Values estimated by a neural network for known or invented materials (not first-principles results):

## IrPtCuAl [F4̄3m]
ML-r²SCAN results
bulk modulus B: 236 GPa

## Cs3LiPu2O9 [P-3m1]
ML-r²SCAN results
energy distance to the next-lowest conduction band with the same spin orientation: 0.03 eV

## TlPaO₄ [I4₁/a]
ML-r²SCAN shifted to the HSE06 gap results
refractive index at a wavelength of 589 nm: 2.44

## Ac₂Ti₂O₇ [Fd3̄m], missing Ti atom, in the growth regime where the defect forms most readily
ML-r²SCAN with HSE06 band edges results
remark: further charges may be stable
E_f(q = -1, EF = E_VBM): 6.74 eV